Within ML-r2SCAN+rVV10 with HSE06 band edges, a Ti3AlC (100) contact on Sb2Se3 (100) (remark: this method failed a lab check) is found to have an n-type barrier height of 0.49 eV.
a TbMg (100) contact on BaSrTi2O6 (100) [perovskite (110)] was studied in ML-r2SCAN+rVV10 with HSE06 band edges (remark: this method failed a lab check; 4f levels left out), where its n-type barrier height equals 0.05 eV.
a Zr (10-11) contact on Bi2Se3 (0001) was studied in ML-r2SCAN+rVV10 with HSE06 band edges (remark: this method failed a lab check), where its n-type barrier height equals -0.48 eV.
Within ML-r2SCAN+rVV10 with HSE06 band edges, an Au (110) contact on NaInSe2 (01-12), fit 3 (remark: this method failed a lab check) is found to have an n-type barrier height of 0.25 eV.
a NbC (100) contact on MgSe (100) was studied in ML-r2SCAN+rVV10 with HSE06 band edges (remark: this method failed a lab check), where its n-type barrier height equals 0.83 eV.
a Rh (100) contact on GeSb2Te4 (0001) was studied in ML-r2SCAN+rVV10 with HSE06 band edges (remark: this method failed a lab check), where its n-type barrier height equals 0.08 eV.
a Ti3AlN (100) contact on BaMg2Bi2 (0001) was studied in ML-r2SCAN+rVV10 with HSE06 band edges (remark: this method failed a lab check), where its n-type barrier height equals 0.22 eV.
Fm-3m Cu(111) on P-4m2 InGaP2(112) [zincblende (110)] was studied in ML-r2SCAN+rVV10 with HSE06 band edges (remark: this method failed a lab check), where its n-type barrier height equals 0.78 eV.
a HfTe2 (0001) contact on ferroelectric orthorhombic ZrO2 (100) was studied in ML-r2SCAN+rVV10 with HSE06 band edges (remark: this method failed a lab check), where its n-type barrier height equals 2.20 eV.
Within ML-r2SCAN+rVV10 with HSE06 band edges, a Co2MnSn (110) contact on NaErS2 (10-14) (remark: this method failed a lab check; 4f levels left out) is found to have an n-type barrier height of 0.81 eV.
a Pd7Se2 (001) contact on B (10-11) was studied in ML-r2SCAN+rVV10 with HSE06 band edges (remark: this method failed a lab check), where its n-type barrier height equals 1.68 eV.
a NbAs (103) contact on Ba3As14 (010) was studied in ML-r2SCAN+rVV10 with HSE06 band edges (remark: this method failed a lab check), where its n-type barrier height equals 0.83 eV.
a TiSi (001) contact on GaP (110) was studied in ML-r2SCAN+rVV10 with HSE06 band edges (remark: this method failed a lab check), where its n-type barrier height equals 1.21 eV.
Within ML-r2SCAN+rVV10 with HSE06 band edges, a Ti (10-10) contact on CaSc2O4 (001) (remark: this method failed a lab check) is found to have an n-type barrier height of 0.84 eV.
Within ML-r2SCAN+rVV10 with HSE06 band edges, Fm-3m Co(110) on Fm-3m NaCl(100) (remark: this method failed a lab check) is found to have an n-type barrier height of 2.17 eV.
Within ML-r2SCAN+rVV10 with HSE06 band edges, a Ta (100) contact on Sr2Sn (100) (remark: this method failed a lab check) is found to have an n-type barrier height of -0.05 eV.